Values estimated by a neural network for known or invented materials (not simulated directly):

Calculations on the (011) surface of KSmP2S7 (space group P21/c) with ML-r2SCAN+rVV10 (remark: 4f levels left out) yield an ionization energy of 5.8 eV.

Calculations on a TaZn2AgRb2O6(111) slab (space group C2/m, No. 12) with ML-r2SCAN meta-GGA yield an ionization energy of 3.9 eV.

Calculations on a Na3Ta3O12Co2(0001) slab (space group P-62m, No. 189) with ML-r2SCAN meta-GGA yield an ionization energy of 4.6 eV.

With ML-r2SCAN meta-GGA, we obtain for the (001) surface of SrSnIr2S6 (space group C2/m) an ionization energy of 2.5 eV.

Calculations on a BeAlCF(101) slab (space group P42/ncm, No. 138) with ML-r2SCAN meta-GGA yield an ionization energy of 4.4 eV.

Calculations on the (210) surface of Li2CdSiO4 (space group Pmn21) with ML-r2SCAN meta-GGA yield an ionization energy of 6.2 eV.

With ML-r2SCAN meta-GGA, we obtain for the (100) surface of SnIrBr5 (space group C2/m) an ionization energy of 6.1 eV.

Calculations on the (1-10) surface of NaMn3FeO8 (space group P-1) with ML-r2SCAN meta-GGA yield an ionization energy of 5.6 eV.

With ML-r2SCAN+rVV10, we obtain for a Tl2Pa3KO9(010) slab (space group P1, No. 1) an ionization energy of 5.2 eV.

Calculations on a WTi6O6N6(31-42) slab (space group R-3, No. 148) with ML-r2SCAN meta-GGA yield an ionization energy of 6.2 eV.

With ML-r2SCAN meta-GGA, we obtain for the (0001) surface of Cu3BSe3 (space group P63/m) an ionization energy of 5.1 eV.

Calculations on a TiMg2O4(301) slab (space group P42/mbc, No. 135) with ML-r2SCAN meta-GGA yield an ionization energy of 6.3 eV.

With ML-r2SCAN+rVV10, we obtain for a Sr3S2Br2(0001) slab (space group R-3m, No. 166) an ionization energy of 6.8 eV.

Calculations on a BiAsS3(0001) slab (space group P-3m1, No. 164) with ML-r2SCAN+rVV10 yield an ionization energy of 6.2 eV.

With ML-r2SCAN meta-GGA, we obtain for a Ga2P3N7(101) slab (space group P-421m, No. 113) an ionization energy of 6.0 eV.

Calculations on the (30-1) surface of LaLu3Se3S3 (space group P21/m) with ML-r2SCAN meta-GGA yield an ionization energy of 6.0 eV.

Calculations on the (001) surface of Ba3GaSb3 (space group Cmce) with ML-r2SCAN meta-GGA yield an ionization energy of 3.2 eV.

Calculations on a GaYN2(10-10) slab (space group P63, No. 173) with ML-r2SCAN meta-GGA yield an ionization energy of 3.7 eV.

With ML-r2SCAN meta-GGA, we obtain for a GeSiSe4(001) slab (space group I-4, No. 82) an ionization energy of 5.9 eV.

With ML-r2SCAN meta-GGA, we obtain for a RhLaSbO6(11-20) slab (space group P312, No. 149) an ionization energy of 5.8 eV.

With ML-r2SCAN+rVV10, we obtain for a Mg3HgTe4(010) slab (space group Pmn21, No. 31) an ionization energy of 5.9 eV.

Calculations on a TlNaKRbF6(100) slab (space group P21/c, No. 14) with ML-r2SCAN meta-GGA yield an ionization energy of 7.4 eV.

With ML-r2SCAN meta-GGA, we obtain for the (10-1) surface of YScSiO5 (space group C2/c) an ionization energy of 6.9 eV.

Calculations on a Zn4Sb2O9(010) slab (space group Immm, No. 71) with ML-r2SCAN+rVV10 yield an ionization energy of 6.6 eV.

Calculations on a SnZnCs2(100) slab (space group Cmcm, No. 63) with ML-r2SCAN meta-GGA yield an ionization energy of 1.5 eV.

With ML-r2SCAN meta-GGA, we obtain for a CaRaO2(110) slab (space group Pnma, No. 62) an ionization energy of 3.3 eV.

With ML-r2SCAN meta-GGA, we obtain for a Sn2In3Mg2Rb3KFr(010) slab (space group Pm, No. 6) an ionization energy of 2.2 eV.

With ML-r2SCAN+rVV10, we obtain for an Al2ZnTe2Se2(101) slab (space group P1, No. 1) an ionization energy of 5.8 eV.

With ML-r2SCAN meta-GGA, we obtain for a Ta2Sn4O9(11-22) slab (space group P-3c1, No. 165) an ionization energy of 5.2 eV.

Calculations on a RuTeS(010) slab (space group P21/c, No. 14) with ML-r2SCAN+rVV10 yield an ionization energy of 4.9 eV.

Calculations on a RhGdO3(120) slab (space group Pnma, No. 62) with ML-r2SCAN meta-GGA yield an ionization energy of 4.8 eV.

With ML-r2SCAN meta-GGA, we obtain for a Ca2Rb2O3(110) slab (space group I213, No. 199) an ionization energy of 2.6 eV.